Estimates from a network trained on simulations for known or invented materials (not calculations)

Crystal & Symmetry & Case & Functional & Result \\
\hline
tetragonal BaCo2As2 & I4/mmm & (103) surface & ML-r²SCAN & direction-averaged surface stress (tensile positive) 0.21 N/m \\
orthorhombic CaNi2P4 & Fmm2 & - & ML-r²SCAN & interband contribution to ε2 at 3 eV 12.2 \\